Surrogate-model predictions:

Calculations on Ni6ZnGa5 in Cmmm, orthorhombic with ML-r²SCAN yield an ωp of 6.58 eV.
Calculations on Ir(001) on ZnF2(110) (rutile structure) with ML-r²SCAN+rVV10 with HSE06 band edges yield a Schottky barrier height for electrons of 2.16 eV.
With an ML model of a dielectric-dependent hybrid with spin–orbit coupling, we obtain for potassium niobate/lead titanate grown on YInO3(001) (remark: this method failed a lab check) an Ec(PbTiO3) - Ec(KNbO3) of 0.42 eV.
Calculations on 34.6La2O3·19.2Al2O3·24.6SiO2·21.5MgO glass with ML-r²SCAN (remark: a learned potential made the glass) yield a static k value of 15.7.
Calculations on KNb0.5Ta0.5O3/potassium niobate grown on BaSn0.75Ti0.25O3(001) with an ML model of a dielectric-dependent hybrid with spin–orbit coupling (remark: this method failed a lab check) yield an Ev(KTa0.5Nb0.5O3) - Ev(KNbO3) of -0.08 eV.
With ML-r²SCAN with HSE06's shift, we obtain for 79.4TiO2·14.8HfO2·5.8Al2O3 glass (remark: a learned potential made the glass; this method failed a lab check) a predicted band gap energy by the Tauc method of 4.08 eV.
Calculations on MoSi2O7 in Cc with ML-r²SCAN+U yield an average electron effective mass of 8.4 m_0.
With ML-r²SCAN with HSE06 band edges, we obtain for a Si atom occupying a Ga lattice site (Si_Ga) in GaAlO3 in Pna21, orthorhombic (remark: further charges may be stable) an E(+/0) - E_VBM of 5.18 eV.
Calculations on the (010) Sn3AlN surface in Cmcm, orthorhombic with ML-r²SCAN yield an electron work function of 4.36 eV.
With ML-r²SCAN+rVV10, we obtain for Sr(111) on Ti-ended Ti2SC(0001) (211 MAX structure) (remark: this method failed a lab check) a work of separation (WoS) of 2.00 J m-2.
With ML-r²SCAN with HSE06 band edges, we obtain for Ta3B4 on SiGe (001) (remark: this method failed a lab check) a Schottky barrier height for electrons of 0.70 eV.
Calculations on Rb8Mn5O14 in R-3c, rhombohedral (carriers: electrons) with ML-HSE06 with spin-orbit coupling where it matters, over all directions yield an average electron effective mass of 14.8 m_0.
Calculations on Nb6VPt in I4/mmm, tetragonal with ML-r²SCAN yield a predicted energy band gap of 0.00 eV.
With ML-r²SCAN+rVV10 with HSE06 band edges, we obtain for 1L-SnSe in contact with zinc (0001) (remark: this method failed a lab check) a Schottky barrier height for electrons of 0.70 eV.
With ML-HSE06 with spin–orbit coupling, we obtain for In0.4375Ga0.5625As0.1875P0.8125/In0.25Al0.0625Ga0.6875P on GaAs(001) (remark: this method failed a lab check) an Ev(In0.4375Ga0.5625As0.1875P0.8125) - Ev(In0.25Al0.0625Ga0.6875P) of 0.07 eV.
With ML-r²SCAN+rVV10, we obtain for TaIn7Cl12 in C2, monoclinic a hole effective mass of 1.09 m_0.
Calculations on Sm2BeZrO6 in P21/c, monoclinic with ML-HSE yield an ion-clamped dielectric constant of 4.14.
Calculations on a B atom occupying an O lattice site (B_O) in SrCdO2 in Pnma, orthorhombic with ML-HSE (remark: further charges may be stable) yield an E(+/0) - E_VBM of 2.15 eV.
Calculations on Mg3Ni4Sn in I4/mmm, tetragonal with ML-r²SCAN yield an E_f of -0.18 eV per atom.
Calculations on Ba2Al3ZnPd4 in C2/c, monoclinic with ML-r²SCAN yield an ωp of 3.90 eV.
With ML-r²SCAN, we obtain for RuBeSi in I4mm, tetragonal an E_f of -0.60 eV per atom.
With ML-HSE06 with spin–orbit coupling, we obtain for AlAs0.5625P0.4375/In0.3125Ga0.6875P on GaAs(001) (remark: this method failed a lab check) an Ev(AlAs0.5625P0.4375) - Ev(In0.3125Ga0.6875P) of -0.29 eV.
With ML-r²SCAN, we obtain for the (110) InTa3N6 surface in Ibca, orthorhombic an ionization potential (IP) of 5.50 eV.
Calculations on titanium aluminide (101) on a wurtzite-type beryllium oxide (10−10) substrate with ML-r²SCAN+rVV10 with HSE06 band edges yield a Schottky barrier height for electrons of 4.84 eV.